Surrogate-model predictions

1. non-crystalline W58Fe22Mo20: ML-DFT (r2SCAN) (remark: a learned potential made the glass) mass density (ρ) 15.2 g/cm3
2. (ZrO2)0.953(Ta2O5)0.047 glass: ML-r²SCAN+rVV10 (remark: a learned potential made the glass) mass density (ρ) 5.8 g/cm3
3. (TiO2)0.589(TeO2)0.3(Ta2O5)0.111 glass: ML-r²SCAN+rVV10 (remark: a learned potential made the glass) mass density (ρ) 5.3 g/cm3
4. amorphous In29Ga13Ge24S34: ML-r²SCAN+rVV10 (remark: a learned potential made the glass) mass density (ρ) 4.9 g/cm3